Predictions of a model fitted to DFT for known or invented materials (not calculations):

Calculations on C8H8CuF6Br4Sb (P-1) with ML-r2SCAN+rVV10 shifted to the HSE06 gap yield an energy at which direct absorption first reaches 10 per micrometre of 3.81 eV.
With ML-r2SCAN, we obtain for the magnesium indium phosphide Mg6In2P (Fm-3m) an elastic stiffness constant C11 of 64 GPa.